Estimates, from a fitted model

For each compound: ML-estimated thermal conductivity [W/(m K)]; ML-estimated Debye temperature [kelvin]; ML-estimated atomic volume [Å³/atom]; ML-estimated melting point [kelvins]
ErSr4B3O10, 1.6, 409, 13.5, 1800
TmSiTe3, 1.3, 167, 32, 1300
Be2CaSb2 (P-3m1), 7.5, 319, 22, 1500
Na2CdSi2Se6, 0.8, 187, 26, 920
AlIn4As5, 6.8, 261, 27, 1200
Hg3LaC6N7, 1.7, 162, 19.9, 540
Bi4InSbS9, 0.60, 198, 25, 1000
PtBr, 9, 128, 23, 780